Surrogate-model predictions

| formula | theory | remark | interfacial work of separation [J m-2] |
|---|---|---|---|
| cubic YMg(100)/hexagonal titanium diboride (10-11) stack | ML-r2SCAN+rVV10 | - | 2.8 |
| monoclinic tantalum diantimonide (10-1)/rock-salt potassium fluoride (100) stack | ML-r2SCAN+rVV10 | this method failed a lab check: work of separation | 0.22 |
| rhombohedral LiRhO2(0001)/orthorhombic zinc orthostannate (011) [spinel (111)] stack | ML-r2SCAN+rVV10 | - | 1.28 |
| trigonal lanthanum oxysulfide (0001)/tetragonal Ba2HfS4(001) stack | ML-r2SCAN+rVV10 | - | 0.68 |
| cubic scandium trialuminide (111)/cubic SrTl(110) stack | ML-r2SCAN+rVV10 | - | 1.52 |
| cubic LuMg(100)/hexagonal indium nitride (10-10) stack | ML-r2SCAN+rVV10 | this method failed a lab check: work of separation | 4.1 |
| cubic NiMnSb(100)/cubic niobium monoxide (100) stack | ML-r2SCAN+rVV10 | - | 4.01 |
| β-TeO3(11-20)/cubic silicon(111) stack | ML-r2SCAN+rVV10 | - | 4.51 |